Machine-learning estimates (not simulated directly):

[ML-r2SCAN] (130)-oriented Ti4SiMo2 surface (space group Cmcm): E_ad of H using r²SCAN = -1.36 eV